Neither calculated nor measured, every value below is a machine-learned model's estimate of what the named method would find. Some random noise has been added.

For a single Ti interstitial in the interfacial region of Hf₃Ge₂ (U3Si2 type)/Ge(110) (remark: an idealized interface), we find the estimated r²SCAN best-site segregation energy (interface minus semiconductor interior) to be about -2.4 eV.
Estimated r²SCAN puts the segregation energy for the Mg_Si substitutional defect at the interface of SiGe(100) with an overlayer of ZrPt₃ (remark: an idealized interface) at -1.23 eV.
This section concerns the a-Ba₀.₈La₀.₂O₁.₁/Si(100) heterointerface hosting the Ge-on-Si substitution (remark: an idealized interface; a learned potential made the glass), whose interfacial segregation energy (energy at the preferred interface site, taking the semiconductor interior as zero) in estimated r²SCAN is about -0.46 eV.
For the H_i defect at the buried interface of Zr (hcp)-covered Si(111) (remark: an idealized interface), we find the estimated r²SCAN segregation energy (dopant energy at the best interface site minus that inside the semiconductor) to be -2.6 eV.
With the estimated r²SCAN functional, the segregation energy (energy change on moving the dopant from inside the semiconductor to its most stable interface site) for the Ni interstitial at the buried interface of a-ErLaO₃-covered Si(100) (remark: an idealized interface; a learned potential made the glass) works out to -0.9 eV.
Based on estimated r²SCAN, the solute segregation energy (energy with the dopant at its preferred interface site less that with it in the semiconductor) for a-HfO₂ on Si(100) with the B_Si substitutional defect at the interface (remark: an idealized interface; a learned potential made the glass) is estimated at -0.3 eV.
For a single Li interstitial in the interfacial region of NbPd₃ (relaxed from COD 1538101)/Ge(100) (remark: an idealized interface), the interfacial dopant segregation energy expected from estimated r²SCAN is about -0.99 eV.
The estimated r²SCAN data give the dopant segregation energy (positive if the dopant prefers the semiconductor interior to every interface site) for one Sb atom in place of a host Ge atom placed at the CoSi₂-on-Ge(110) interface (remark: an idealized interface) as -0.7 eV.
The estimated r²SCAN result for the interface segregation energy (referenced to the dopant inside the semiconductor, negative if the best interface site attracts it) of an interface between Nb₃Ge and Si(100) containing Sn at a site normally held by Si (remark: an idealized interface) is about -0.1 eV.
